These calculated values have been blurred a little, so none is exact

monoclinic HfO2 in P21/c, Zr on Hf's site next to interstitial F / approximate HSE06 (remark: Zr_Hf–F_i can rearrange into a lower defect; F_i can rearrange into a lower defect) / E_b (positive means attraction) for (Zr_Hf–F_i)′ from Zr_Hf× + F_i′ 0 eV